ML-DFT-r2SCAN gives TiCoGa$_4$Ge in P4/mmm a reflectivity at the dip wavelength of 49.7 %.
ML-DFT-r2SCAN predicts that Sc$_4$Zn$_3$Ga in R$\bar{3}$m has a reflectivity at the dip wavelength of 45.6 %.
ML-DFT-r2SCAN predicts that Fe$_2$Co$_3$Sn in P$\bar{6}$2m has a reflectivity at the dip wavelength of 51.3 %.
ML-r2SCAN+rVV10 predicts that InGeSb in Pbcn has a reflectivity at the dip wavelength of 51.2 %.